tetragonal bismuth oxyiodide (001)/orthorhombic La₂TiO₅(001) heterojunction by ML-r²SCAN+rVV10 with HSE06 band edges => ΔEv (BiOI relative to La₂TiO₅) -0.82 eV
FrIn₃Te₈Mo₂W₂ (P1) by ML-r2SCAN => hole eff. mass 1.41 m_e